Surrogate-model predictions for known or invented materials

* carbon in P63/mmc, dilute Al impurity: ML-r2SCAN+rVV10 ΔH_sol (elemental solute reference) 6.03 eV